Machine-learning estimates, not calculations

hexagonal Er(101̄1) deposited on cubic HfO₂(111) by ML-r²SCAN+rVV10 (remark: this method failed a lab check: work of separation) -> work of separation 2.1 J/m²
hexagonal Ti₂GaC(0001) deposited on orthorhombic ScGe₂(010) by ML-r²SCAN+rVV10 -> work of separation 4.8 J/m²